Estimates from a network trained on simulations for possibly hypothetical materials

With ML-DFT (r2SCAN), we obtain for monoclinic SrAl$_{4}$ZnTe$_{2}$As$_{4}$ (Cc, #9) a clamped-ion permittivity ε$_{∞}$ computed with the r2SCAN functional of 8.

Calculations on K3La2(BO3)3 (Amm2) with ML-DFT (r2SCAN) yield a high-frequency dielectric constant of 3.0.

With ML-DFT (r2SCAN), we obtain for tetragonal LiMgP (P4/nmm, #129) a high-frequency dielectric constant of 6.7.

Calculations on Al5As3S3 (Cm) with ML-HSEsol yield a high-frequency dielectric constant of 6.2.

With ML-hybrid DFT (HSE06), we obtain for triclinic Ca$_{7}$Mn$_{8}$Si$_{17}$O$_{48}$ (P1, #1) a high-frequency dielectric constant of 2.9.

Calculations on hexagonal V$_{2}$O$_{5}$ (P6$_{3}$/m, #176) with ML-hybrid DFT (HSE06) yield a high-frequency dielectric constant of 3.9.

Calculations on monoclinic Y$_{3}$Cr$_{3}$FeS$_{2}$O$_{15}$ (P2$_{1}$/c, #14) with ML-r2SCAN+U and HSE06 yield a high-frequency dielectric constant of 3.8.

With ML-DFT (r2SCAN), we obtain for Sc2O2Se (P-3m1) a high-frequency dielectric constant of 6.5.